Machine-learning estimates, not calculations

When Cu3Au (111) on SnO2-terminated BaSnO3 (001) is calculated with ML-predicted r²SCAN+rVV10 (remark: this method failed a lab check: a work of adhesion's change between two substrates), the work of interfacial separation per unit area is 1.44 J/m2. We ran ML-predicted r²SCAN+rVV10 on orthorhombic KAuO2 (001) covered by hexagonal YCu5 (11-21) (remark: this method failed a lab check: work of separation) and found that its interface separation energy is 0.34 J/m2. When orthorhombic Sn2S3 (101) covered by trigonal Ta2C (01-11) is calculated with ML-predicted r²SCAN+rVV10 (remark: this method failed a lab check: work of separation), the interface separation energy is 1.61 J/m2. When orthorhombic CaCl2 (010) covered by cubic Fe3O4 (100) is calculated with ML-predicted r²SCAN+rVV10 (remark: this method failed a lab check: work of separation), the interface separation energy is 0.5 J/m2. When cubic YPd3 (111) covered by tetragonal Nb5Ge3 (110) is calculated with ML-predicted r²SCAN+rVV10, the interface separation energy is 3.33 J/m2. When TiSi2 (001) [Fddd] covered by cubic SrHg (100) is calculated with ML-predicted r²SCAN+rVV10, the interface separation energy is 1.61 J/m2. When cubic LaNi2 (111) covered by cubic Au (111) is calculated with ML-predicted r²SCAN+rVV10, the interface separation energy is 2.81 J/m2. When SiO2 (100) [P41212] covered by rhombohedral RbHoO2 (10-11) is calculated with ML-predicted r²SCAN+rVV10, the interface separation energy is 1.85 J/m2. We ran ML-predicted r²SCAN+rVV10 on cubic LaPd3 (100) covered by cubic YbIn (100) and found that its interface separation energy is 3.08 J/m2. When hexagonal YGa2 (10-11) covered by tetragonal V3B2 (110) is calculated with ML-predicted r²SCAN+rVV10, the interface separation energy is 3.44 J/m2. We ran ML-predicted r²SCAN+rVV10 on cubic TbNiSb (100) covered by cubic TlCl (110) and found that its interface separation energy is 0.87 J/m2. We ran ML-predicted r²SCAN+rVV10 on cubic Si (100) covered by cubic PdAs2 (100) (remark: this method failed a lab check: work of separation) and found that its interface separation energy is 1.84 J/m2. When trigonal Ti2O (0001) covered by hexagonal Y5Si3 (10-10) is calculated with ML-predicted r²SCAN+rVV10, the interface separation energy is 3.29 J/m2. We ran ML-predicted r²SCAN+rVV10 on tetragonal BaS3 (001) covered by hexagonal Tc (0001) (remark: this method failed a lab check: work of separation) and found that its interface separation energy is 2.88 J/m2. When cubic MnSe (100) covered by orthorhombic ZrGe2 (001) is calculated with ML-predicted r²SCAN+rVV10 (remark: this method failed a lab check: work of separation), the interface separation energy is 1.15 J/m2. We ran ML-predicted r²SCAN+rVV10 on rhombohedral RbLuO2 (10-14) covered by orthorhombic Y4C5 (110) (remark: this method failed a lab check: work of separation) and found that its interface separation energy is 0.84 J/m2. When hexagonal C (0001) covered by cubic NiSi2 (111) is calculated with ML-predicted r²SCAN+rVV10, the interface separation energy is 0.29 J/m2. When cubic ThSe (100) covered by orthorhombic YGe (001) is calculated with ML-predicted r²SCAN+rVV10, the interface separation energy is 1.12 J/m2. When hexagonal AlB2 (0001) covered by cubic YZn (111) is calculated with ML-predicted r²SCAN+rVV10, the interface separation energy is 3.49 J/m2. When cubic Mg2Si (110) covered by tetragonal Ga2AsP (100) [zincblende (110)] is calculated with ML-predicted r²SCAN+rVV10, the interface separation energy is 1.18 J/m2. We ran ML-predicted r²SCAN+rVV10 on orthorhombic AlGaN2 (100) [wurtzite (11-20)] covered by cubic NbIr3 (110) (remark: this method failed a lab check: work of separation) and found that its interface separation energy is 2.76 J/m2. We ran ML-predicted r²SCAN+rVV10 on Fe (110) on C54-structured TiSi2 (001) (remark: this method has passed no lab check, and failed one on pairs that react) and found that its work of interfacial separation per unit area is 4.63 J/m2. We ran ML-predicted r²SCAN+rVV10 on cubic NaBr (100) covered by tetragonal ZnIn2Se4 (100) and found that its interface separation energy is 0.16 J/m2. When I4/mmm TiAl3(112) on Fm-3m ScB12(100) is calculated with ML-predicted r²SCAN+rVV10, the interface separation energy is 3.79 J/m2. We ran ML-predicted r²SCAN+rVV10 on cubic CaF2 (110) covered by trigonal CaI2 (0001) and found that its interface separation energy is 0.21 J/m2. We ran ML-predicted r²SCAN+rVV10 on C2/m NbSb2(10-1) on Fm-3m RbCl(100) (remark: this method failed a lab check: work of separation) and found that its interface separation energy is 0.22 J/m2. When Ta (110) on RhSi (001) is calculated with ML-predicted r²SCAN+rVV10 (remark: this method has passed no lab check, and failed one on pairs that react), the work of interfacial separation per unit area is 4.2 J/m2. We ran ML-predicted r²SCAN+rVV10 on rhombohedral Y6WO12 (10-11) covered by rhombohedral ZnPdF6 (0001) and found that its interface separation energy is 2.32 J/m2. When I4/mmm Mn2Au(001) on Pnma Sr3SiO(010) is calculated with ML-predicted r²SCAN+rVV10 (remark: this method failed a lab check: work of separation), the interface separation energy is 1.21 J/m2. When Pb (111) on Ta-terminated Ta2N (10−11) is calculated with ML-predicted r²SCAN+rVV10 (remark: this method has passed no lab check, and failed one on pairs that react), the work of interfacial separation per unit area is 2.68 J/m2. We ran ML-predicted r²SCAN+rVV10 on orthorhombic OsSb2 (010) covered by orthorhombic RuSb2 (010) and found that its interface separation energy is 3.1 J/m2. When cubic VIr3 (111) covered by hexagonal Pd2Si (0001) is calculated with ML-predicted r²SCAN+rVV10, the interface separation energy is 3.98 J/m2.